Surrogate-model predictions

According to ML-estimated r2SCAN+rVV10, Pmmn TaNi₃(001) on top of P3₁21 AlPO₄(0001) (remark: this method failed a lab check: work of separation) has a W_sep of 1.58 J m⁻².

At the ML-estimated r2SCAN+rVV10 level, Pnma Ni2Si(100) on Pna21 MgSiN2(010) (remark: this method failed a lab check: work of separation) shows a W_sep of 2.37 J m⁻².

According to ML-estimated r2SCAN+rVV10, Pm3̄m RuAl(110) on top of Pm3̄m FeRh(100) has a W_sep of 4.11 J m⁻².

At the ML-estimated r2SCAN+rVV10 level, P4/mmm MnPt(001) on top of I4/mmm ZrH₂(101) shows a W_sep of 2.75 J m⁻².